{"formula": "tetragonal Sc4MgCo3(001)", "sg": "P4/mmm", "xc": "ML-r²SCAN+rVV10", "surface energy [J/m2]": 1.15}
{"formula": "triclinic Cs3LiPoO4", "sg": "P1", "xc": "ML-DD-r²SCANH with spin-orbit coupling", "estimated band gap [eV]": 5.19}
{"formula": "amorphous SiO2/HfO2 stack with an oxide layer whose cations are 75% niobium and 25% lutetium", "xc": "ML-r²SCAN", "remark": "a learned potential made the glass; this method failed a lab check; the HfO2 is largely crystalline", "threshold shift [V]": -0.095}
{"formula": "Sr2LaNbN4", "sg": "P-421c", "xc": "ML-HSE", "electronic permittivity": 5.54}
{"formula": "melt-quenched amorphous B2O3-SiO2-K2O (30.5 mol% SiO2 and 11.9 mol% K2O, balance B2O3)", "xc": "ML-r²SCAN", "remark": "a learned potential made the glass", "static dielectric constant": 4.61}
{"formula": "tetragonal K4TiO4", "sg": "I4/m", "xc": "ML-r²SCAN", "remark": "without LO-TO splitting", "top optical phonon [cm-1]": 734}
{"formula": "In", "sg": "Pmmm", "case": "(111) surface", "xc": "ML-r²SCAN", "work function [eV]": 3.90}
{"formula": "melt-quenched amorphous As66Se25Al9", "xc": "ML-r²SCAN+rVV10", "remark": "a learned potential made the glass", "formation energy [eV/atom]": -0.11}
{"formula": "InGaAs2(001) with a WNi4 overlayer", "xc": "ML-r²SCAN with HSE06 band edges", "remark": "this method failed a lab check", "electron barrier [eV]": 0.03}
{"formula": "GaN(0001) with an Yb overlayer", "xc": "ML-r²SCAN", "interface energy [J/m²]": 0.02}
{"formula": "LiCo3", "sg": "P-6m2", "case": "(0001) surface", "xc": "ML-BEEF-vdW, on RPBE's structures", "adsorption energy of CO by BEEF-vdW [eV]": -1.26}
{"formula": "TiN(100) [Fm-3m] on a Li2HfF6(10-10) [P-31m] substrate", "xc": "ML-r²SCAN+rVV10 with HSE06 band edges", "remark": "this method failed a lab check", "electron barrier [eV]": 1.72}